monolayer SnSe2 on a Cr (110) electrode
functional: ML-r²SCAN+rVV10
unrelaxed W_sep: 6.4 J/m²

monolayer SnO on Nb(110)
functional: ML-r²SCAN+rVV10
unrelaxed W_sep: 1.6 J/m²

monolayer ZrS2 on a Td-WTe2 electrode
functional: ML-r²SCAN+rVV10
unrelaxed W_sep: 0.3 J/m²

monolayer ZrS2 on a Cu (111) electrode
functional: ML-r²SCAN+rVV10
unrelaxed W_sep: 1.2 J/m²

monolayer HfS2 on a PdBi2 electrode
functional: ML-r²SCAN+rVV10
unrelaxed W_sep: 0.4 J/m²

monolayer WS2 on a Cd (0001) electrode
functional: ML-r²SCAN+rVV10
unrelaxed W_sep: 0.4 J/m²

monolayer WS2 on a graphite electrode
functional: ML-r²SCAN+rVV10
unrelaxed W_sep: 0.3 J/m²

monolayer SnSe on As(0001)
functional: ML-r²SCAN+rVV10
unrelaxed W_sep: 0.4 J/m²